Surrogate-model predictions

According to surrogate HSE06, Li on Hf's site next to interstitial Cr in baddeleyite-type HfO2 (remark: shallow levels aren't counted) has a -2/-3 thermodynamic level (from VBM) of 4.77 eV.